ML estimates for known or invented materials (not simulated directly):

Fr2RbK6P3 [Pmmn] / ML-LAK / estimated Eg 1.04 eV
Zr6Ag5Au [Cmmm] / ML-r²SCAN / estimated Eg 0.00 eV